{"compound": "amorphous Zn-In-Si-Hf-O (cation ratio Zn:In:Si:Hf = 35:28:21:16)", "method": "ML-r2SCAN meta-GGA", "remark": "a learned potential made the glass", "static dielectric constant": 12.9}
{"compound": "amorphous In-Si-Al-O (cation ratio In:Si:Al = 73:22:5)", "method": "ML-r2SCAN meta-GGA", "remark": "a learned potential made the glass", "static dielectric constant": 12.9}
{"compound": "amorphous Si₂₉.₇Al₇O₅₀.₇N₁₂.₇", "method": "ML-r2SCAN meta-GGA", "remark": "a learned potential made the glass", "static dielectric constant": 5.28}
{"compound": "amorphous La-Al-Hf-Sc-O (cation ratio La:Al:Hf:Sc = 60:18:16:6)", "method": "ML-r2SCAN meta-GGA", "remark": "a learned potential made the glass", "static dielectric constant": 21.9}
{"compound": "amorphous Ti86Si14 oxide", "method": "ML-r2SCAN meta-GGA", "remark": "a learned potential made the glass", "static dielectric constant": 23.8}
{"compound": "amorphous Y-Si-La-O (cation ratio Y:Si:La = 48:31:21)", "method": "ML-r2SCAN meta-GGA", "remark": "a learned potential made the glass", "static dielectric constant": 15.4}
{"compound": "amorphous Ti71Al29 oxynitride with 65% N", "method": "ML-r2SCAN meta-GGA", "remark": "a learned potential made the glass", "static dielectric constant": 27.4}
{"compound": "amorphous Ta-Si-O (cation ratio Ta:Si = 86:14)", "method": "ML-r2SCAN meta-GGA", "remark": "a learned potential made the glass", "static dielectric constant": 15.6}
{"compound": "amorphous Al-Ge-O (cation ratio Al:Ge = 52:48)", "method": "ML-r2SCAN meta-GGA", "remark": "a learned potential made the glass", "static dielectric constant": 8.3}
{"compound": "amorphous Nb49Ga14Te26Se11", "method": "ML-r2SCAN meta-GGA", "remark": "a learned potential made the glass", "static dielectric constant": 18.9}
{"compound": "amorphous Zr₂₈Hf₇.₅O₅₁.₆N₁₂.₉", "method": "ML-r2SCAN meta-GGA", "remark": "a learned potential made the glass", "static dielectric constant": 25.8}
{"compound": "amorphous B-Si-Li-O (cation ratio B:Si:Li = 60:37:3)", "method": "ML-r2SCAN meta-GGA", "remark": "a learned potential made the glass", "static dielectric constant": 3.68}
{"compound": "amorphous Hf-Al-Zr-Ti-O (cation ratio Hf:Al:Zr:Ti = 37:27:20:16)", "method": "ML-r2SCAN meta-GGA", "remark": "a learned potential made the glass", "static dielectric constant": 18.4}
{"compound": "amorphous In-Sn-Ga-Al-O (cation ratio In:Sn:Ga:Al = 33:28:26:13)", "method": "ML-r2SCAN meta-GGA", "remark": "a learned potential made the glass", "static dielectric constant": 13.7}
{"compound": "amorphous Ge-Ta-Ti-O (cation ratio Ge:Ta:Ti = 57:37:6)", "method": "ML-r2SCAN meta-GGA", "remark": "a learned potential made the glass", "static dielectric constant": 10.4}
{"compound": "amorphous Hf₂₀.₂P₁₄.₁O₄₆N₁₉.₇", "method": "ML-r2SCAN meta-GGA", "remark": "a learned potential made the glass", "static dielectric constant": 13.5}
{"compound": "amorphous B-Sn-O (cation ratio B:Sn = 56:44)", "method": "ML-r2SCAN meta-GGA", "remark": "a learned potential made the glass", "static dielectric constant": 8.7}
{"compound": "amorphous Ti-Hf-Nb-Si-O (cation ratio Ti:Hf:Nb:Si = 64:16:14:6)", "method": "ML-r2SCAN meta-GGA", "remark": "a learned potential made the glass", "static dielectric constant": 24.6}
{"compound": "amorphous ITZO (In:Zn:Sn = 57:36:7)", "method": "ML-r2SCAN meta-GGA", "remark": "a learned potential made the glass", "static dielectric constant": 15.2}
{"compound": "amorphous Sb13Ge7Se80", "method": "ML-r2SCAN meta-GGA", "remark": "a learned potential made the glass", "static dielectric constant": 12.7}
{"compound": "amorphous B-Si-Mg-O (cation ratio B:Si:Mg = 64:22:14)", "method": "ML-r2SCAN meta-GGA", "remark": "a learned potential made the glass", "static dielectric constant": 4.30}
{"compound": "amorphous S-Sb-Te (37 at.% Sb and 13 at.% Te, balance S)", "method": "ML-r2SCAN meta-GGA", "remark": "a learned potential made the glass", "static dielectric constant": 27.3}
{"compound": "amorphous Si85La11Ta4 oxide", "method": "ML-r2SCAN meta-GGA", "remark": "a learned potential made the glass", "static dielectric constant": 5.66}
{"compound": "amorphous Si-N-O (8 at.% N and 2 at.% O, balance Si, density 2.511 g/cm³)", "method": "ML-r2SCAN meta-GGA", "remark": "a learned potential made the glass", "static dielectric constant": 17.6}